# Output of a DFT surrogate for real and hypothetical materials (not first-principles results)

When Zn on Te's site in Hg3ZnTe4 [P-4m2] is calculated with ML-DD-RSH-CAM (remark: further charges may be stable), the (0/-) acceptor level above the valence band is 0.7 eV.
We ran ML-r2SCAN meta-GGA on LuZr12Pb8O8 [R-3m, #166] and found that its elastic shear modulus is 35 GPa.